Estimates, from a fitted model

For each compound: ML-estimated phononic thermal conductivity [W/m·K]; ML-estimated thermal conductivity k [W/m·K]; ML-estimated formation enthalpy [eV/at.]; ML-estimated incompressibility [gigapascals]
RhSb2S: 4.89 4.94 -0.45 99
HfCdSb₂: 2.11 11.0 -0.39 68
trigonal NaPt₂Bi₂ (P3̄m1): 1.19 16.5 -0.35 77
hexagonal Lu₆AuSb₂ (P6̄2m): 3.07 5.1 -0.82 74
GeLa3SmTe7: 0.79 0.58 -1.47 53
FeNiSb: 5.1 20.1 -0.17 126
Ce₂V₂GaP₇: 4.54 2.62 -0.95 102
Ni₁₂As₅: 2.41 12.2 -0.31 168